Predictions of a model fitted to DFT (not first-principles results):

Formula; Symmetry; System; Functional; Remark; Result
Cu2CdSiTeSe3; Cm; palladium in an interstitial position (Pd_i), at the chemical potential limit most favorable to the defect; ML-r2SCAN with HSE06 band edges; further charges may be stable; defect formation energy at mid-gap 1.64 eV
Cd4AlPTe4; Cm; neutral phosphorus vacancy (V_P), P-rich chemical potentials; ML-r2SCAN+rVV10; -; formation energy 2.77 eV
a-TiO2–La2O3 (89.5 mol% TiO2, 10.5 mol% La2O3); -; -; ML-r2SCAN with HSE06's shift; "a learned potential made the glass; this method failed a lab check"; estimated band gap energy by the Tauc method 4.15 eV
Ba0.5Sr0.5Hf0.75Ti0.25O3/KNbO3 (substrate: SrTiO3(001)); -; -; an ML model of a dielectric-dependent hybrid + SOC; this method failed a lab check; ΔEc (KNbO3 relative to Ba0.5Sr0.5Hf0.75Ti0.25O3) -1.59 eV